Estimates, from a fitted model

# ML-estimated highest phonon frequency [cm⁻¹]
MnNdS3 = 360
O7Yb2Zn3 (P63/mmc) = 670
Zn0.94Mg0.06Cr2Se4 = 310
CrEuO6W = 840
CdGeS6Yb2 (P21/c) = 400
BrMn = 220
KVO2 = 670
Mg5NiO6 = 560
Ag3Se4V = 340
I5InRb2 = 170
Ag10Ga2O10Si = 820
CY = 760
CoGd2MnS6 = 360
F2 = 1100
Ba3P4Se10Te3 = 440
CoGaGd2O6 (P21/c) = 680